Au3 Ca1 Ru2 Sc10 Sn3 in P4mm, no. 99
functional: ML-r²SCAN
E$_f$: -0.72 eV/atom